Machine-learning estimates, not calculations

{"formula": "cubic ScF3 (110)/cubic MgO (100) interface", "xc": "ML-r2SCAN+rVV10", "interface separation energy [J m-2]": 0.5}
{"formula": "cubic NbRh3 (100)/tetragonal NbIr (100) interface", "xc": "ML-r2SCAN+rVV10", "interface separation energy [J m-2]": 4.96}
{"formula": "Al(001) on InTaO4(−111) (wolframite structure)", "xc": "ML-r2SCAN+rVV10", "remark": "this method failed a lab check: a work of adhesion's change between two substrates", "work of interfacial separation per unit area [J m-2]": 1.53}
{"formula": "Mg (0001) on Ta2Si (112)", "xc": "ML-r2SCAN+rVV10", "remark": "this method has passed no lab check, and failed one on pairs that react", "work of interfacial separation per unit area [J m-2]": 2.3}
{"formula": "hexagonal NbSi2 (10-10)/orthorhombic LaRh (010) interface", "xc": "ML-r2SCAN+rVV10", "interface separation energy [J m-2]": 2.83}
{"formula": "cubic Ni (100)/orthorhombic Ag2SeO4 (001) interface", "xc": "ML-r2SCAN+rVV10", "remark": "this method failed a lab check: work of separation", "interface separation energy [J m-2]": 2.39}
{"formula": "orthorhombic BaCu2Se2 (101)/hexagonal MnTe (0001) interface", "xc": "ML-r2SCAN+rVV10", "interface separation energy [J m-2]": 1.21}
{"formula": "Im-3m W(110) on Pnma PtGe(101)", "xc": "ML-r2SCAN+rVV10", "interface separation energy [J m-2]": 3.94}
{"formula": "tetragonal Ir3Si (001)/hexagonal Dy (0001) interface", "xc": "ML-r2SCAN+rVV10", "interface separation energy [J m-2]": 4.86}
{"formula": "monoclinic ZrS3 (001)/cubic AgCl (100) interface", "xc": "ML-r2SCAN+rVV10", "interface separation energy [J m-2]": 0.41}
{"formula": "tetragonal CuGaSe2 (101)/tetragonal Sr4P2O (110) interface", "xc": "ML-r2SCAN+rVV10", "interface separation energy [J m-2]": 0.92}
{"formula": "rhombohedral Sr2NI (0001)/orthorhombic La3TaO7 (110) interface", "xc": "ML-r2SCAN+rVV10", "interface separation energy [J m-2]": 0.55}